Within ML-r2SCAN with HSE06's shift, amorphous Ti18As24Te58 (remark: a learned potential made the glass; this method failed a lab check) is found to have an estimated Tauc gap of 0.89 eV.

non-crystalline Sc0.52Na0.48O0.521N0.333 was studied in ML-r2SCAN with HSE06's shift (remark: a learned potential made the glass; this method failed a lab check), where its estimated Tauc gap equals 3.14 eV.

Within ML-r2SCAN with HSE06's shift, non-crystalline As56In21Se23 (remark: a learned potential made the glass; this method failed a lab check) is found to have an estimated Tauc gap of 0.83 eV.

amorphous Zr21As18Ag24Te37 was studied in ML-r2SCAN with HSE06's shift (remark: a learned potential made the glass; this method failed a lab check), where its estimated Tauc gap equals 1.11 eV.

Within ML-r2SCAN with HSE06's shift, non-crystalline Ge26Sb20Te48Se6 (remark: a learned potential made the glass; this method failed a lab check) is found to have an estimated Tauc gap of 0.55 eV.

Within ML-r2SCAN with HSE06's shift, non-crystalline Ge14P6Se57S23 (remark: a learned potential made the glass; this method failed a lab check) is found to have an estimated Tauc gap of 1.85 eV.

non-crystalline 98CaO-2ZrO2 (mol%) was studied in ML-r2SCAN with HSE06's shift (remark: a learned potential made the glass; this method failed a lab check), where its estimated Tauc gap equals 4.31 eV.

Within ML-r2SCAN with HSE06's shift, amorphous Si43Al35B22 oxide (remark: a learned potential made the glass; this method failed a lab check) is found to have an estimated Tauc gap of 6.79 eV.

Within ML-r2SCAN with HSE06's shift, non-crystalline 69.4SiO2-17.6Nb2O5-12.9CaO (mol%) (remark: a learned potential made the glass; this method failed a lab check) is found to have an estimated Tauc gap of 4.72 eV.

non-crystalline Si0.64Hf0.36O0.898N0.735 was studied in ML-r2SCAN with HSE06's shift (remark: a learned potential made the glass; this method failed a lab check), where its estimated Tauc gap equals 4.12 eV.

non-crystalline In7Te50S43 was studied in ML-r2SCAN with HSE06's shift (remark: a learned potential made the glass; this method failed a lab check), where its estimated Tauc gap equals 0.67 eV.

Within ML-r2SCAN with HSE06's shift, amorphous Mg76La24 oxynitride with 62% N (remark: a learned potential made the glass; this method failed a lab check) is found to have an estimated Tauc gap of 2.64 eV.

amorphous Al52Si22In18Fe8 oxynitride with 23% N was studied in ML-r2SCAN with HSE06's shift (remark: a learned potential made the glass; this method failed a lab check), where its estimated Tauc gap equals 3.81 eV.

amorphous Ta88Ge12 oxide was studied in ML-r2SCAN with HSE06's shift (remark: a learned potential made the glass; this method failed a lab check), where its estimated Tauc gap equals 4.73 eV.

Within ML-r2SCAN with HSE06's shift, non-crystalline 81MgO-19SiO2 (mol%) (remark: a learned potential made the glass; this method failed a lab check) is found to have an estimated Tauc gap of 4.83 eV.

a-As26Co46Bi28 was studied in ML-r2SCAN with HSE06's shift (remark: a learned potential made the glass; this method failed a lab check), where its estimated Tauc gap equals 1.93 eV.

Within ML-r2SCAN with HSE06's shift, non-crystalline 51.3Al2O3-25.7Y2O3-23BaO (mol%) (remark: a learned potential made the glass; this method failed a lab check) is found to have an estimated Tauc gap of 5.60 eV.

amorphous Sn50Sb24As19Al7 oxide was studied in ML-r2SCAN with HSE06's shift (remark: a learned potential made the glass; this method failed a lab check), where its estimated Tauc gap equals 2.70 eV.

Within ML-r2SCAN with HSE06's shift, non-crystalline As28Ge26Te46 (remark: a learned potential made the glass; this method failed a lab check) is found to have an estimated Tauc gap of 0.60 eV.

Within ML-r2SCAN with HSE06's shift, amorphous Si53Mg33N14 oxide (remark: a learned potential made the glass; this method failed a lab check) is found to have an estimated Tauc gap of 5.58 eV.

Within ML-r2SCAN with HSE06's shift, non-crystalline 76.6SiO2-17SrO-6.4Y2O3 (mol%) (remark: a learned potential made the glass; this method failed a lab check) is found to have an estimated Tauc gap of 6.58 eV.

Within ML-r2SCAN with HSE06's shift, non-crystalline As4Se92S4 (remark: a learned potential made the glass; this method failed a lab check) is found to have an estimated Tauc gap of 1.48 eV.

Within ML-r2SCAN with HSE06's shift, non-crystalline Ge37As21Sb5Se37 (remark: a learned potential made the glass; this method failed a lab check) is found to have an estimated Tauc gap of 0.77 eV.

Within ML-r2SCAN with HSE06's shift, non-crystalline Nb57Si11Te32 (remark: a learned potential made the glass; this method failed a lab check) is found to have an estimated Tauc gap of 2.15 eV.

Within ML-r2SCAN with HSE06's shift, amorphous Ca50Hf21Ti17Sr12 oxide (remark: a learned potential made the glass; this method failed a lab check) is found to have an estimated Tauc gap of 4.73 eV.

Within ML-r2SCAN with HSE06's shift, non-crystalline Ge34Zn31Se35 (remark: a learned potential made the glass; this method failed a lab check) is found to have an estimated Tauc gap of 0.97 eV.

non-crystalline Si0.94Ca0.06O1.798N0.095 was studied in ML-r2SCAN with HSE06's shift (remark: a learned potential made the glass; this method failed a lab check), where its estimated Tauc gap equals 6.78 eV.

Within ML-r2SCAN with HSE06's shift, non-crystalline Sb55W11Te34 (remark: a learned potential made the glass; this method failed a lab check) is found to have an estimated Tauc gap of 0.50 eV.

Within ML-r2SCAN with HSE06's shift, amorphous Si79B21 oxynitride with 44% N (remark: a learned potential made the glass; this method failed a lab check) is found to have an estimated Tauc gap of 5.17 eV.

non-crystalline 52SiO2-37ZnO-11ZrO2 (mol%) was studied in ML-r2SCAN with HSE06's shift (remark: a learned potential made the glass; this method failed a lab check), where its estimated Tauc gap equals 5.10 eV.

Within ML-r2SCAN with HSE06's shift, non-crystalline 63SiO2-28.1B2O3-8.9Li2O (mol%) (remark: a learned potential made the glass; this method failed a lab check) is found to have an estimated Tauc gap of 7.70 eV.

Within ML-r2SCAN with HSE06's shift, amorphous Te58Sc42 oxide (remark: a learned potential made the glass; this method failed a lab check) is found to have an estimated Tauc gap of 3.81 eV.